Estimates from a network trained on simulations for known or invented materials (not simulated directly):

At the ML model of a dielectric-dependent hybrid + SOC level, the LaAl0.75Sc0.25O3–BaTi0.25Zr0.75O3 heterointerface grown on AgTa0.25Sb0.75O3(001) (remark: this method failed a lab check) shows an electron barrier from the first layer into the second of -1.91 eV. At the ML model of a dielectric-dependent hybrid + SOC level, the strontium zirconate–silver niobate heterointerface grown on KTa0.5Nb0.5O3(001) (remark: this method failed a lab check) shows an electron barrier from the first layer into the second of -2.42 eV.